Rough figures, taken from calculations and perturbed at random.

The approximate HSE06 result for the pairing energy (Al(Hf)⁻ + Ta(Hf)⁻ -> (Al(Hf)-Ta(Hf))²⁻, positive if bound) of Al on Hf's site next to Ta on Hf's site in HfZrO4 (Pc, an ordered alloy) is about -0.5 eV.
Question: For interfacial As-site S in the Al₀.₂₅Ga₀.₇₅As/GaAs(001) heterostructure (1.56×10¹⁴ per cm²), what is the partitioning energy (bulk Al₀.₂₅Ga₀.₇₅As minus bulk GaAs) in approximate r²SCAN? Answer: 0.0 eV.
The approximate r2SCAN with HSE06 band edges number for the p-type Schottky barrier of In/ZnTe(001) (remark: this method failed a lab check: a barrier's change between two contacts on one III–V crystal; this method failed a lab check: a barrier's change between two nitrides or other such compounds on Si or Ge) is 1.1 eV.
The value we adopt for the approximate HSE06 metastable (0/-) level's depth below the conduction band minimum of P at the Si position adjacent to F at the O position (PSi–FO) in tetragonal HfSiO₄ (I4₁/amd) is 0.38 eV.
The approximate HSE06 number for the E(Ge site, 1st atomic layer of Ge) − E(main interface site) of Se in place of Ge at the interface of GaAs on Ge(110) (1.46×10¹⁴ per cm²) is 0.0 eV.
Estimated work of adhesion Wad for rigid separation for BaPt deposited on a-HfO₂ (remark: a learned potential made the glass) (approximate r²SCAN): 2.42 J/m².
We consider H as an interstitial at the interface of AlAs on GaAs(001) (1.56×10¹⁴ per cm²) (remark: a nearly equal site gives another shift), for which the approximate r²SCAN band offset shift (AlAs − GaAs) is -0.1 eV.
The value we adopt for the approximate r2SCAN+rVV10 with HSE06 band edges VBO (Bi₂Te₂S − MgAl₂S₄) of a vertical MgAl₂S₄/Bi₂Te₂S heterostructure of monolayers (remark: this method failed a lab check: barrier for holes) is 0.3 eV.
Our approximate HSE06 estimate of the (0/2-) level's depth below the conduction band minimum for H at an interstitial site adjacent to Be at the Ga position (Hᵢ–Be(Ga)) in zinc blende GaAs (F4̄3m) (remark: at or just beyond a band edge in HSE06) is 0.05 eV.
The (+/0) level relative to the valence band maximum obtained with approximate HSE06 for O at the C position adjacent to C on the Si site (OC–CSi) in 3C-SiC (remark: at or just beyond a band edge in HSE06) is 1.97 eV.
Approximate PBE0 predicts the (+/0) level relative to the valence band maximum for K at an interstitial site adjacent to Ga at the Si position (Kᵢ–Ga(Si)) in α-quartz SiO₂ (P3₂21) to be 0.82 eV.
For a system consisting of Pbca ZnSb(100) on R-3 BiI3(01-12), the approximate r2SCAN+rVV10 with HSE06 band edges CBO (ZnSb − BiI₃) is 1.0 eV.
Entry for Mg at the Hf position adjacent to C at the O position (MgHf–CO) in monoclinic ordered Hf₀.₅Zr₀.₅O₂ (Pc, an ordered alloy): approximate PBE0 metastable (2+/+) level relative to the valence band maximum = 3.85 eV.
For the partitioning energy (bulk Si₀.₇₅Ge₀.₂₅ minus bulk Si) of Sn in place of Ge or Si at the interface of Si0.75Ge0.25 on Si(001) (1.69×10¹⁴ per cm²) (remark: the alloy is an ordered stand-in), approximate HSE06 yields -0.1 eV.
The approximate HSE06 three-dimensional migration energy for S migration by the interstitial mechanism in Ge (Fd-3m, diamond-cubic, charge 0) is about 1.6 eV.
With approximate r²SCAN, the relative energy of the most stable configuration found at 3.74 Å separation (q = +2, closest pair set to zero) for Ta at the Hf position adjacent to F at the O position (TaHf–FO) in monoclinic ordered Hf₀.₅Zr₀.₅O₂ (Pc, an ordered alloy) is -0.12 eV.
